Estimates for ideal, clean interfaces

compound & method & remark & separation work [J/m^2] \\
\hline
Pnma PtSi(100) on I41/amd TbPO4(100) & ML-predicted r²SCAN+rVV10 & this method failed a lab check: work of separation & 1.3 \\
V2AlC(0001)/Ti8C5(01-12) & ML-predicted r²SCAN+rVV10 & - & 4.1 \\
SrV2O6(001)/cubic CdSe(110) & ML-predicted r²SCAN+rVV10 & - & 0.3 \\
Al2TiO5(011)/HgCdO2(100) & ML-predicted r²SCAN+rVV10 & - & 0.9 \\
Ti(0001)/NbGa3(001) & ML-predicted r²SCAN+rVV10 & - & 4 \\
Amm2 KNbO3(100) on C2/m Al2O3(100) & ML-predicted r²SCAN+rVV10 & - & 0.8 \\
ZrTe2(0001)/MoSe2(0001) & ML-predicted r²SCAN+rVV10 & this method failed a lab check: work of separation & 0.3 \\
P213 ZrOS(100) on F-43m CdS(100) & ML-predicted r²SCAN+rVV10 & - & 2.1 \\
P63/mmc Ti(0001) on Fm-3m VH2(110) & ML-predicted r²SCAN+rVV10 & - & 4 \\
AuSn(0001)/Zr3AlN(001) & ML-predicted r²SCAN+rVV10 & - & 3 \\
Co2MnSi(110)/Mo3Ga(110) & ML-predicted r²SCAN+rVV10 & - & 4.5 \\
Ti2GaC(0001)/MgAl2O4(111) & ML-predicted r²SCAN+rVV10 & this method failed a lab check: work of separation & 2.7 \\
TaAs2(10-1)/NbAs2(20-1) & ML-predicted r²SCAN+rVV10 & - & 1.4 \\
ScPt3(111)/TiGa3(101) & ML-predicted r²SCAN+rVV10 & - & 3.7 \\
V2C(111)/NbPd3(112) & ML-predicted r²SCAN+rVV10 & - & 3.8 \\
TaAs2(20-1)/PtSb(10-10) & ML-predicted r²SCAN+rVV10 & - & 1.1 \\
TbHg(100)/CoSi2(110) & ML-predicted r²SCAN+rVV10 & - & 3.4 \\
Pbcn AlTaO4(010) on R-3m RbSmSe2(0001) & ML-predicted r²SCAN+rVV10 & - & 0.3 \\
HfSiS(001)/YPd3(111) & ML-predicted r²SCAN+rVV10 & - & 1.4 \\
V3B4(001)/Bi(0001) & ML-predicted r²SCAN+rVV10 & - & 2 \\
MoGe2(101)/PbTi3O7(101) & ML-predicted r²SCAN+rVV10 & this method failed a lab check: work of separation & 1 \\
P6/mmm LaZn5(0001) on P-3m1 CaMg2Sb2(0001) & ML-predicted r²SCAN+rVV10 & this method failed a lab check: work of separation & 1.3 \\
CdAs2O6(10-10)/BaSe(100) & ML-predicted r²SCAN+rVV10 & - & 0.8 \\
P63/mmc Ti2AlN(0001) on I4/mcm Co2B(211) & ML-predicted r²SCAN+rVV10 & - & 5.5 \\